triclinic Ge4 Li8 Mn3 O15 [P1] by ML-r2SCAN+U -> effective mass of holes 22.6 m₀
VB2/ZnO (10-10) Schottky junction by ML-r²SCAN -> energy per unit interface area 1.56 J m⁻²
tetragonal B1 Cu2 Ga1 S4 [I-42m] by ML-r²SCAN -> electron effective mass m* 0.35 m₀
triclinic C1 Cu2 Se3(001) surface [P-1] by an ML model of the study of adsorption in HSE06+D4 (starting from r2SCAN's structures) -> HSE06+D4 adsorption energy of carbon 4.27 eV
triclinic As1 Ce1 F1 O4 [P-1] by ML-HSE -> electronic part of the relative permittivity (εel) 3.71
trigonal B4 Cs3 In2 N4 [P3m1] by ML-r2SCAN+rVV10 -> shear modulus 17.6 GPa
a-Si0.65N0.19H0.16 (mass density 2.267 g cm⁻³) by ML-r2SCAN+rVV10 (remark: a learned potential made the glass) -> modulus of elasticity in tension 109 GPa
a-Ge42Se32Sb15S11 by ML-r²SCAN (remark: a learned potential made the glass) -> low-frequency dielectric constant 22.3
Sr3Ni6RuB2 [R-3m] by ML-r²SCAN -> enthalpy of formation -0.13 eV/atom
orthorhombic Mn4 N5 Sc1 [Immm] by ML-r²SCAN -> enthalpy of formation -0.86 eV/atom
tetragonal Rh1 Tl1(100) surface [P4/mmm] by ML-r2SCAN+rVV10 -> surface formation energy 1.25 J m⁻²
Ag(001) on Ca-ended CaSnO3(010) (orthorhombic perovskite structure) by ML-r2SCAN+rVV10 with HSE06 band edges -> electron barrier height 0.95 eV
film of hexagonal Hf5Al3N (10-10) on cubic Si (110), lattice match 4 by ML-r2SCAN+rVV10 (remark: this method failed a lab check) -> ideal work of separation 2.94 J m⁻²
InAs/In0.25Al0.75P interface, strained to GaAs (001) by ML-HSE06 with spin–orbit coupling (remark: this method failed a lab check) -> valence band offset ΔEv (positive if lower in In0.25Al0.75P) 1.13 eV
Y3Co2Ge3 [Cmcm] by ML-GGA-PBEsol -> electron-phonon resistivity at 300 K 68 μΩ·cm
monoclinic As1 Cs1 O4 Pb1 [P2_1] by ML-r²SCAN (remark: without LO-TO splitting) -> highest-frequency Γ mode without LO–TO splitting 840 1/cm
YIn2CrS6 [R3] by ML-r²SCAN (remark: without LO-TO splitting) -> highest-frequency Γ mode without LO–TO splitting 338 1/cm
trigonal Nb1 Ni1 Rb2 S6 [P-3m1] by ML-B3LYP -> predicted bandgap energy 0.50 eV
HoS0.91N0.39/4H-SiC stack by ML-r2SCAN with hybrid band edges (remark: a learned potential made the glass; this method failed a lab check; 4f levels left out) -> ΔEc (Ho1S0.91N0.39 relative to 4H-SiC) -0.29 eV
face-centered cubic zinc metal, dilute-limit Co incorporation by ML-r²SCAN -> impurity solution energy relative to its pure element 0.34 eV
tetragonal Ru1 Sc2 Ta2 [I4/mmm] by ML-r²SCAN -> compression modulus 124 GPa
Fr3AmF8 [I4/mmm] by ML-r²SCAN -> predicted bandgap energy 0.85 eV
tetragonal Ga2 Hg1 Sb4 Si1 [I-42m] by ML-r2SCAN+rVV10 -> predicted bandgap energy 0.09 eV
tetragonal Cu6 S8 Ta1 V1 [P-4m2] by ML-r²SCAN (remark: without LO-TO splitting) -> highest-frequency Γ mode without LO–TO splitting 451 1/cm
In0.5Ga0.5As0.9375P0.0625/GaAs interface, strained to GaAs (001) by ML-HSE06 with spin–orbit coupling (remark: this method failed a lab check) -> conduction band offset ΔEc (positive if lower in In0.5Ga0.5As0.9375P0.0625) 0.33 eV
rhombohedral Cl1 I20 La1 Sb3 Y3 [R3] by ML-r2SCAN and r2SCAN+rVV10 -> static dielectric constant ε0 10.1
TlP [F-43m] by ML-HSEsol -> predicted bandgap energy 0.00 eV
MgCu3 [P63/mmc] by ML-r2SCAN, quasi-harmonic to first order -> r²SCAN orientation-averaged coefficient of linear thermal expansion at 300 K 17.8 ×10⁻⁶ K⁻¹
(Ga,Po)Ox-inserted amorphous SiO2/HfO2 (inserted cations: 75% Ga, 25% Po) by ML-r²SCAN (remark: a learned potential made the glass; this method failed a lab check; the HfO2 is largely crystalline) -> threshold voltage shift ΔVth -0.291 V
tetragonal Al2 Ba3 O6 [I4/mmm], oxygen interstitial migration, ion charge: -2, path: the easiest by ML-HSE06 on a learned potential's paths -> migration energy ΔEm 0.93 eV
Rb2Ni3S4 [Fmmm], neutral S vacancy, S-rich by ML-r²SCAN -> formation energy E_f 2.61 eV
rock-salt magnesium monoxide, Li_Mg center by ML-HSE (remark: further charges may be stable) -> E(0/1-) - E_VBM 0.36 eV